Estimated by a model fitted to DFT

1. cubic LaTe(100)/cubic LiCl(100): surrogate r2SCAN+rVV10 (remark: this method failed a lab check: work of separation) W_sep 0.37 J m⁻²
2. B2 HoMg(100)/fluorite-type PrH₂(111): surrogate r2SCAN+rVV10 W_sep 1.55 J m⁻²
3. cubic ErSb(100)/hexagonal PdTe(101̄0): surrogate r2SCAN+rVV10 W_sep 0.7 J m⁻²
4. cubic MgS(100)/rhombohedral Ba₂BiSbO₆(011̄2): surrogate r2SCAN+rVV10 W_sep 0.69 J m⁻²